Estimated by a model fitted to DFT

When Sr on Hf's site next to interstitial Fe in HfO2 (Pca21) is calculated with ML-HSE06, the energy released by the reaction Sr_Hf(-1) + Fe_i(+3) → Sr_Hf–Fe_i(+2) is 1.83 eV.

We ran estimated HSE06 on B on C's site next to Zn on Si's site in 4H-SiC and found that its pair binding energy at total charge +1 is 1.65 eV.